Machine-learning estimates for possibly hypothetical materials (not first-principles results).

Compound	Symmetry	Method	Result
CaGa4O8Sr	I4122	ML-r²SCAN shifted to the HSE06 gap	direct absorption edge (α = 10 μm⁻¹) 5.62 eV
LaTa3O9	P-3	ML-r²SCAN shifted to the HSE06 gap	zero-frequency electronic refractive index 2.14